Machine-learning estimates, not calculations

HfO2, Se_int(+2), polar orthorhombic / ML-HSE06 / migration barrier 1.51 eV
zinc-blende InP, Be on In's site next to interstitial Fe / surrogate HSE06 / binding energy (positive if they attract) (between neutral defects) 1.65 eV
4H-SiC, Sn substituting for C immediately neighbouring a single Cr interstitial / ML-predicted HSE06 (remark: shallow levels aren't counted) / 0/-1 ionization level above the VBM 3.06 eV
α-Al2O3, N_i-Na_i pair / ML-estimated HSE06 / binding energy (positive if they attract) (Fermi level at the valence band's top) -0.75 eV
fluorite-type CaF$_{2}$, vanadium hopping between interstitial positions, singly positive / ML-estimated r²SCAN / migration barrier 1.57 eV
monoclinic ZrO2 (space group P21/c), Re_Zr-Sn_Zr complex / surrogate HSE06 / pair binding energy (Re_Zr(0) + Sn_Zr(0) → Re_Zr–Sn_Zr(0)) 0.05 eV
monoclinic Ga2O3, nearest-neighbor pair of a vacancy on the Ga site and substitutional Sr on the Ga sublattice / estimated HSE06 (remark: shallow levels aren't counted) / energy of the -1/-2 transition above the valence band top 2.21 eV
CdTe (space group F-43m), Au migration by the interstitial mechanism, zinc-blende, charge +1 / ML-r2SCAN / long-range migration barrier 0.48 eV
wurtzite GaN (space group P63mc), C_i-N_i pair / estimated HSE06 (remark: shallow levels aren't counted) / 0/-1 charge-state transition energy above the VBM 2.83 eV
La2O3 (space group P-3m1), Sn atom at an interstitial site in the +2 charge state, hexagonal / ML-predicted HSE06 / diffusion barrier 1.17 eV
cubic In2O3, first-neighbour pair formed by the Zn_In substitutional defect and the Be_In substitutional defect / estimated HSE06 (remark: shallow levels aren't counted) / +1/0 thermodynamic level (from VBM) 0.89 eV
In0.5Ga0.5As, with In and Ga in alternate (001) planes (the real alloy is mostly random), W atom at an interstitial site [+2] / ML-r2SCAN / energy barrier for diffusion (excluding formation) 0.95 eV
wurtzite AlN, Nb on Al's site next to O on N's site / surrogate HSE06 / reaction energy gain for Nb_Al(-1) + O_N(+1) → Nb_Al–O_N(0) 1.32 eV
silicon, P atom occupying a Si site next to an extra, interstitial C atom / ML-predicted HSE06 / fixed-charge binding energy (q = +1) 0.42 eV
alpha-quartz SiO2, Ag on Si's site next to Ge on Si's site / surrogate HSE06 (remark: shallow levels aren't counted) / transition level below conduction band (-1/-2) 4.49 eV
diamond-cubic Ge (space group Fd-3m), gallium replacing a germanium atom beside fluorine replacing a germanium atom / ML-estimated HSE06 / binding energy (attraction positive) for F_Ge(+1) + Ga_Ge(-1) → F_Ge–Ga_Ge(0) 1.08 eV
GaAs (space group F-43m), C hopping via vacancies, zinc-blende, on As's site, paired with a vacancy of As, charge +2 / estimated r2SCAN / migration barrier 2.35 eV
HfZrO4 (space group Pc), Re-on-Hf substitution as a nearest neighbour of a single Ca atom replacing Zr, an ordered alloy / ML-HSE06 (remark: shallow levels aren't counted) / transition level above valence band (0/-1) 3.03 eV
α-SnO (space group P4/nmm), carbon at an oxygen site beside substitutional barium on the tin sublattice / estimated HSE06 (remark: shallow levels aren't counted) / energy of the +4/+2 transition above the valence band top 0.32 eV
wurtzite BeO, Si on Be's site next to interstitial Fe / estimated HSE06 / binding energy (positive if they attract) (between neutral defects) 1.45 eV
YF3, Be_int [+2], orthorhombic / ML-estimated HSE06 / diffusion barrier 0.95 eV
C (space group Fd-3m), Be at an interstitial site with the Sc_C substitutional defect as its nearest neighbour / estimated HSE06 / pair binding energy at total charge +1 1.86 eV
2H-MoS2 (space group P63/mmc), Y-on-Mo substitution and substitutional Ta on the Mo site on neighbouring sites / ML-HSE06 / complex binding energy for total charge -2 -0.48 eV
β-Si3N4, Ga at a site normally held by N as a nearest neighbour of a single P atom replacing Si / ML-estimated HSE06 (remark: shallow levels aren't counted) / thermodynamic -1/-2 level above the valence band 4.42 eV